Values estimated by a neural network (not calculations):

Ba2PtGe (space group R3m), neutral Pt vacancy, Pt-rich
functional: ML-r2SCAN
ΔEf: 1.95 eV

Co(0001) on ZrC(110) (rock salt structure)
functional: ML-r²SCAN+rVV10
remark: this method failed a lab check
work of separation (WoS): 4.13 J/m2